Estimates for ideal, clean interfaces

Immm Na2PtO2(010) on Fm-3m SnTe(100) by surrogate r2SCAN+rVV10 -> work of separation per unit area 0.71 J/m^2
tetragonal Mn2Au(103)/orthorhombic Gd3NbO7(111) stack by surrogate r2SCAN+rVV10 (remark: this method failed a lab check: work of separation) -> work of separation per unit area 1.8 J/m^2
CrB-type nickel monoboride (010)/fcc aluminum(100) stack by surrogate r2SCAN+rVV10 -> work of separation per unit area 3.05 J/m^2
Pbcn AlTaO4(010) on I4/mmm Na4OI2(001) by surrogate r2SCAN+rVV10 -> work of separation per unit area 0.58 J/m^2